amorphous Si$_{0.88}$Sr$_{0.12}$O$_{1.88}$ / ML-r²SCAN+rVV10 (remark: a learned potential made the glass) / Young's modulus: 64 GPa
BaSnF6 [Fm-3m], F vacancy / ML-DD-RSH-CAM (remark: further charges may be stable) / transition level above valence band (0/-1): 9.3 eV
Mn$_{6}$GeO$_{8}$ [Fm$\bar{3}$m, cubic] / ML-r2SCAN / shear modulus: 65 GPa
amorphous Pd$_{41}$Ti$_{59}$ / ML-r2SCAN (remark: a learned potential made the glass) / density: 7.4 g/cm³
PdFeF$_{7}$ [P2$_{1}$, monoclinic] / ML-r2SCAN / electron effective mass: 4 electron masses
MgNi27Si26 [Pm-3m], neutral Si vacancy, Si-rich / ML-r2SCAN / formation energy: -0.8 eV
amorphous Sc$_{0.61}$Si$_{0.39}$O$_{x}$N$_{y}$ (N/(N+O) = 0.4) / ML-r2SCAN (remark: a learned potential made the glass) / formation energy: -2.6 eV/atom
AgAl$_{5}$Te$_{8}$ [F$\bar{4}$3m, cubic] / ML-r²SCAN+rVV10 / bulk modulus: 56 GPa